Calculated results with some random noise added

approximate HSE06 gives F on O's site next to N on O's site in monoclinic HfO2 a transition level above valence band (+5/+3) of 1.3 eV.

approximate HSE06 predicts that the first-neighbour pair formed by the Mg_Al substitutional defect and a single Hf atom replacing Al in wurtzite AlN (P63mc) has a ε(0/-1) above the valence band maximum of 5.71 eV.

approximate HSE06 gives the zirconium vacancy in monoclinic ZrO2 (remark: the host may rearrange around v_Zr(-1); v_Zr can rearrange into a lower defect) a (-1/-4) level measured from the valence band maximum of 2.43 eV.

approximate HSE06 gives Si on Ga's site next to a vacancy of N in wurtzite GaN a +2/+1 thermodynamic level (from VBM) of 1.91 eV.

approximate HSE06 predicts that a V_C vacancy next to a Si vacancy in 4H-SiC (P63mc) has a thermodynamic +1/0 level above the valence band of 1.15 eV.

approximate HSE06 predicts that a single Mg atom replacing In and Mg at a site normally held by In side by side in bixbyite In2O3 (remark: the host may rearrange around Mg_In–Mg_In(+1)) has a +1/0 level relative to the VBM of 0.64 eV.

approximate HSE06 predicts that the V_Hf defect as a nearest neighbour of a single H interstitial in HfZrO4 (Pc) (an ordered alloy) (remark: the host may rearrange around v_Hf–H_i(+1); the host may rearrange around v_Hf–H_i(0)) has an energy of the +1/0 transition above the valence band top of 1.69 eV.